BiAu3S6 (bismuth gold sulfide) [C2/m, monoclinic]; ML-r²SCAN; ZPE: 36 meV per atom
Th2Y2SrSe7O [Immm, orthorhombic]; ML-r²SCAN+rVV10; ZPE: 27 meV per atom
ScNbMoO7 (scandium niobium molybdenum oxide) [Cm, monoclinic]; ML-r²SCAN; ZPE: 71 meV per atom
La2Se2S [Immm, orthorhombic]; ML-r²SCAN+rVV10; ZPE: 25 meV per atom
Ba2CuTeO6 [I4/m]; ML-r²SCAN; ZPE: 55 meV per atom
Rb4Zn3F10 (rubidium zinc fluoride) [Cmce, orthorhombic]; ML-r²SCAN; ZPE: 37 meV per atom
Sc3NbNi9As4 (scandium niobium nickel arsenide) [C2/m, monoclinic]; ML-r²SCAN; ZPE: 34 meV per atom
Ac3FeAlSe7 (actinium iron aluminum selenide) [P-1, triclinic]; ML-r²SCAN; ZPE: 25 meV per atom
Pt8Sb2Te [P3, trigonal]; ML-r²SCAN; ZPE: 20 meV per atom
NaMg4Ga11O15 (sodium magnesium gallium oxide) [P-4m2, tetragonal]; ML-r²SCAN; ZPE: 65 meV per atom
YSiO3 [P-1, triclinic]; ML-r²SCAN+rVV10; ZPE: 81 meV per atom
Mg4Mn2CrSe18O2 [C2/m]; ML-r²SCAN+rVV10; ZPE: 33 meV per atom
MnSc(BO3)2 [P-1]; ML-r²SCAN+U; ZPE: 101 meV per atom
Mn6CrO7 (manganese chromium oxide) [P-4m2, tetragonal]; ML-r²SCAN; ZPE: 57 meV per atom
potassium hexafluorogermanate [C2/m, monoclinic]; ML-r²SCAN; ZPE: 50 meV per atom
AlLi2RbB2O6 [P2_1, monoclinic]; ML-r²SCAN; ZPE: 97 meV per atom
indium monoxide [R3m, rhombohedral]; ML-r²SCAN+rVV10; ZPE: 50 meV per atom
ZrMo2O8 [C2/m]; ML-r²SCAN+rVV10; ZPE: 72 meV per atom
Y3MoHg7 intermetallic [P2_12_12_1, orthorhombic]; ML-r²SCAN+U; ZPE: 17 meV per atom
Sr2Mg3O8 [P-1]; ML-r²SCAN+U; ZPE: 65 meV per atom
AgMnF4 (silver manganese fluoride) [P2_1/c, monoclinic]; ML-r²SCAN+U; ZPE: 46 meV per atom
NiGeO3 [R3, rhombohedral]; ML-r²SCAN+rVV10; ZPE: 75 meV per atom
YAlTe2 (yttrium aluminum telluride) [Pm, monoclinic]; ML-r²SCAN+rVV10; ZPE: 26 meV per atom
calcium orthoborate [C2/c, monoclinic]; ML-r²SCAN; ZPE: 89 meV per atom